{"formula": "calcium rhodium palladium phosphide (CaRhPdP2)", "sg": "I-4m2", "xc": "ML-DFT-r2SCAN", "phonon free energy F_ph(1000 K) [meV atom⁻¹]": -355}
{"formula": "BaPtK", "sg": "P213", "xc": "ML-DFT-r2SCAN", "phonon free energy F_ph(1000 K) [meV atom⁻¹]": -602}
{"formula": "zinc gallium manganese sulfide (ZnGaMn4S8)", "sg": "F-43m", "xc": "ML-DFT-r2SCAN", "phonon free energy F_ph(1000 K) [meV atom⁻¹]": -341}
{"formula": "Be2GeON2", "sg": "C2", "xc": "ML-DFT-r2SCAN", "phonon free energy F_ph(1000 K) [meV atom⁻¹]": -75}
{"formula": "lithium tin selenide (Li4SnSe4)", "sg": "Pnma", "xc": "ML-DFT-r2SCAN", "phonon free energy F_ph(1000 K) [meV atom⁻¹]": -385}
{"formula": "FeGe2O5", "sg": "C2/c", "xc": "ML-r2SCAN+U", "phonon free energy F_ph(1000 K) [meV atom⁻¹]": -182}
{"formula": "Rb3Na3Mg4Cl14", "sg": "P-1", "xc": "ML-r2SCAN+rVV10", "phonon free energy F_ph(1000 K) [meV atom⁻¹]": -430}
{"formula": "ScPS4", "sg": "P-1", "xc": "ML-r2SCAN+rVV10", "phonon free energy F_ph(1000 K) [meV atom⁻¹]": -293}
{"formula": "NiO4Br2", "sg": "Pca21", "xc": "ML-r2SCAN+rVV10", "phonon free energy F_ph(1000 K) [meV atom⁻¹]": -289}
{"formula": "VCa3Si5O14", "sg": "Pna21", "xc": "ML-DFT-r2SCAN", "phonon free energy F_ph(1000 K) [meV atom⁻¹]": -154}
{"formula": "RbZn2AlO3Br2", "sg": "R32", "xc": "ML-DFT-r2SCAN", "phonon free energy F_ph(1000 K) [meV atom⁻¹]": -349}
{"formula": "strontium erbium oxide (SrEr2O4)", "sg": "Cmcm", "xc": "ML-DFT-r2SCAN", "phonon free energy F_ph(1000 K) [meV atom⁻¹]": -277}
{"formula": "YAuSr intermetallic", "sg": "Pnma", "xc": "ML-DFT-r2SCAN", "phonon free energy F_ph(1000 K) [meV atom⁻¹]": -547}
{"formula": "tantalum arsenide (TaAs)", "sg": "I41md", "xc": "ML-DFT-r2SCAN", "phonon free energy F_ph(1000 K) [meV atom⁻¹]": -360}
{"formula": "Hg(NH2)I", "sg": "Pmma", "xc": "ML-r2SCAN+rVV10", "phonon free energy F_ph(1000 K) [meV atom⁻¹]": -190}
{"formula": "AsSe", "sg": "P-3m1", "xc": "ML-r2SCAN+rVV10", "phonon free energy F_ph(1000 K) [meV atom⁻¹]": -465}